A fitted model's guesses for possibly hypothetical materials (not simulated directly)

ML-HSE06 gives K2SrTe2 (space group R-3m, No. 166) an estimated band gap Eg of 2.8 eV.
ML-r2SCAN+rVV10 gives the NaS2(100) surface (space group C2/m, No. 12) a surface formation energy of 0.3 J/m^2.